| Compound | Functional | Remark | Electron injection barrier [eV] |
|---|---|---|---|
| 4H-SiC with a Ta0.8Dy0.2O2.3 overlayer | ML-r2SCAN with hybrid band edges | a learned potential made the glass; this method failed a lab check; 4f levels left out | 0.34 |
| amorphous Tb0.5Si0.5O1.07N0.46 on GaN | ML-r2SCAN with hybrid band edges | a learned potential made the glass; this method failed a lab check; 4f levels left out | 2.12 |
| amorphous Lu0.9Zr0.1Se1.33N0.15 on GaN | ML-r2SCAN with hybrid band edges | a learned potential made the glass; this method failed a lab check | 0.95 |
| GaN with a Hf0.5Zr0.5O1.71N0.19 overlayer | ML-r2SCAN with hybrid band edges | a learned potential made the glass; this method failed a lab check | 1.26 |